Surrogate-model predictions

Within ML-predicted r²SCAN+rVV10, Nb$_{2}$GaC (0001) covered by Ir$_{2}$P (100) is found to have an interfacial work of separation of 6.62 J/m2.

IrO$_{2}$ (110) covered by Co$_{2}$MnGa (100) was studied in ML-predicted r²SCAN+rVV10, where its interfacial work of separation equals 3.97 J/m2.

Within ML-predicted r²SCAN+rVV10, F-43m SiC(110) on F-43m LiAlGe(110) is found to have an interfacial work of separation of 2.43 J/m2.

Within ML-predicted r²SCAN+rVV10, V$_{2}$O$_{5}$ (001) covered by Zn$_{2}$SnO$_{4}$ (101) [spinel (111)] is found to have an interfacial work of separation of 0.55 J/m2.